Estimates for ideal, clean interfaces

| Formula | Functional | Remark | Separation work [J m⁻²] |
|---|---|---|---|
| Pd2Si(10-10)/BeS(110) stack | ML-predicted r²SCAN+rVV10 | this method failed a lab check: work of separation | 0.76 |
| K2HgO2(001)/Li3As(10-11) stack | ML-predicted r²SCAN+rVV10 | - | 0.87 |
| NdGa2(0001)/VIr3(100) stack | ML-predicted r²SCAN+rVV10 | - | 4.21 |
| P21/c TaON(100) on Pnma Ca2Sn(001) | ML-predicted r²SCAN+rVV10 | - | 1.39 |